Properties predicted by machine learning for known or invented materials (not calculations).

[ML-r²SCAN+U] Sr₃SeO₆ (I-4m2): vibrational zero-point energy = 59.8 meV/atom